To the reader: each result here is what a machine-learned model estimates the named functional would give, not a calculation or measurement. Some random noise has been added.

Checked the ML-hybrid DFT (HSE06) pair binding energy (neutral defects, energy released on pairing) for a complex of a Ca substitutional on Si and a Bi substitutional on Si in zincblende SiGe (alloy with ordered site occupancy) and got 1.1 eV.
ML-hybrid DFT (HSE06) | the Cu_Ge-Hf_i associate in zinc-blende SiGe (ordered alloy) | binding energy of the complex (neutral defects, > 0 is attractive) | 2.6 eV
ML-hybrid DFT (HSE06) predicts the binding energy E_b (> 0 is attractive) for neutral defects for a vacancy on the Ge sublattice paired with Sb substituting for Ge (VGe–SbGe) in zinc-blende SiGe (ordered mixed crystal) to be 1.54 eV.
Here the interstitial-to-cluster binding energy for diamond-cubic Ge (Fd-3m) containing the Li_i defect attached to the vacancy-centred Zn2V cluster (remark: all defects neutral) is given by ML-hybrid DFT (HSE06) as 1.5 eV.
Going by ML-hybrid DFT (HSE06), the E_bind for neutral defects (energy released on pairing) for a silver substitutional neighboring gold in an interstitial position (Ag_{Si}–Auᵢ) in Si should be 1.3 eV.
Here the E_b for neutral defects (positive = bound) for vanadium on Si's site next to interstitial Pd in diamond cubic Si (Fd-3m) is given by ML-hybrid DFT (HSE06) as 1.8 eV.
